Estimated by a model fitted to DFT

At the ML-predicted HSE06 level, an Al_Zr substitution next to Na on the Zr site in monoclinic ZrO2 shows a reaction energy gain for Al_Zr(0) + Na_Zr(-1) → Al_Zr–Na_Zr(-1) of 1.3 eV.
At the surrogate HSE06 level, a Cr atom at an interstitial site beside substitutional N on the O sublattice in α-quartz SiO2 in P3221 shows a binding energy at E_F = mid-gap of 2.52 eV.
At the estimated HSE06 level, Se on O's site next to interstitial N in baddeleyite-type HfO2 (remark: shallow levels aren't counted) shows a ε(+2/+1) − E_V of 1.82 eV.
According to ML-estimated r2SCAN, Cu_Zn + V_Zn complex, q = -3 in zinc-blende ZnTe has an activation energy for migration of 1.3 eV.
At the ML-HSE06 level, the S_As substitutional defect and K substituting for Ga side by side in zinc-blende GaAs (remark: shallow levels aren't counted) shows a ε(0/-1) above the valence band maximum of 0.29 eV.
At the surrogate HSE06 level, the Sn-on-Zn substitution immediately neighbouring K at an interstitial site in zinc-blende ZnS (remark: shallow levels aren't counted) shows an energy of the +3/+1 transition below the conduction band bottom of 1.98 eV.
According to ML-predicted HSE06, a nearest-neighbor pair of a Si_N substitution and Se substituting for N in β-Si3N4 has a binding energy of the pair in charge state +2 of -0.38 eV.
At the surrogate HSE06 level, an interstitial Cu atom immediately neighbouring Mn occupying one Si site in silicon shows a pair binding energy at total charge +2 of 0.15 eV.
According to ML-HSE06, the As_O-Fe_i complex in hexagonal La2O3 in P-3m1 (remark: shallow levels aren't counted) has a +8/+7 level below the conduction band minimum of 4.44 eV.
At the ML-estimated HSE06 level, the Al_C substitutional defect and a single Na interstitial on neighbouring sites in diamond (C) shows a binding energy associated with Al_C(0) + Na_i(+1) → Al_C–Na_i(+1) of 0.82 eV.
According to surrogate HSE06, Be on the Si sublattice and Al occupying one C site on neighbouring sites in 3C-SiC has a fixed-charge binding energy (q = +3) of 3.06 eV.
At the surrogate HSE06 level, a nearest-neighbor pair of an extra, interstitial fluorine atom and a Zr_Ga substitution in wurtzite GaN in P63mc shows a binding energy associated with Zr_Ga(+1) + F_i(+1) → Zr_Ga–F_i(+2) of 0.04 eV.
At the estimated HSE06 level, In on Al's site next to interstitial Na in zinc-blende AlAs shows a binding energy for In_Al(0) + Na_i(+1) → In_Al–Na_i(+1) of 0.09 eV.
At the ML-predicted HSE06 level, the nearest-neighbour pair of the Si monovacancy and Cl at a site normally held by N in orthorhombic Si2N2O shows a stabilization energy of the pair in Cl_N(0) + v_Si(-2) → Cl_N–v_Si(-2) of 5.85 eV.
According to estimated HSE06, Zn on the Ga site paired with an interstitial vanadium atom in monoclinic Ga2O3 (remark: shallow levels aren't counted) has an ε(0/+) − E_v of 3.65 eV.
According to ML-HSE06, Cu on the In sublattice and an extra Cl atom between lattice sites on neighbouring sites in zinc-blende InP (remark: shallow levels aren't counted) has a transition level above valence band (+1/0) of 0.08 eV.